All results below come from a machine-learned surrogate that estimates what the named method would give; none is a calculation or measurement. Some random noise has been added.

Turning to one Cr atom in an interstitial position and Zn at an interstitial site in adjacent positions in the InGaZnO4 lattice (remark: all defects neutral), the ML-HSE06 defect-defect binding energy amounts to about -0.9 eV.
ML-HSE06 | the vacancy-dopant cluster Be2V in Si (Fd-3m) with interstitial Cu attached | capture energy (drop in energy on adding one neutral interstitial to the neutral cluster) | 2.56 eV
The ML-HSE06 result for the pair binding energy (neutral charge states, negative if unbound) of a pair of adjacent defects in anatase TiO2 comprising Mn at a site normally held by Ti and substitutional Bi on the Ti site is about 3.34 eV.
Here the film-substrate work of separation (including relaxation, with the impurity remaining on the surface where it is more stable) for Ni(111) in contact with Y2O3(110) (bixbyite structure) across an interface containing Ti at a dose of 1.1e15 cm^-2 (remark: this method failed a lab check: a work of adhesion's change between two substrates) is given by ML-r2SCAN+rVV10 as 2.3 J/m2.
In this work, the separation energy per unit area (after relaxation, impurity kept on the side that minimizes the energy) for Pd(001)/PdCoO2(01-12) (delafossite structure) with 4.4e14 atoms/cm² of N between film and substrate (remark: not checked against measurements) at the ML-r2SCAN level is about 1.0 J/m².
Within ML-HSE06, the binding energy of the added interstitial for the complex formed when an extra Ag atom between lattice sites joins a vacancy with three As on neighbouring lattice sites in silicon (remark: all defects neutral) comes to 3.76 eV.
Note on a pair of adjacent defects in ZrSiO4 (I41/amd) comprising Sr at a site normally held by Si and a vacancy left by a missing Si atom: pairing energy (isolated neutral defects minus neutral pair, positive if bound) with ML-HSE06 is 1.8 eV.
The short answer is that the ML-r2SCAN relaxed work of separation for an overlayer of Cd(0001) on Al-ended aluminium diboride-type AlB2(0001) with 0.43 ML of B at the buried interface (remark: not checked against measurements) is 0.50 J/m2.
Within ML-r2SCAN, the bulk-to-interface transfer energy (dopant energy at the best interface site minus that in the semiconductor) for a single Hf interstitial where TiAl2 meets Si(001) (remark: an idealized interface) comes to -2.3 eV.
